Machine-learning estimates, not calculations

Formula, Symmetry, System, Method, Remark, +2/0 thermodynamic level (from VBM) [eV]
HfO2, Pca21, nickel at a hafnium site next to tellurium on the oxygen site, surrogate HSE06, shallow levels aren't counted, 1.93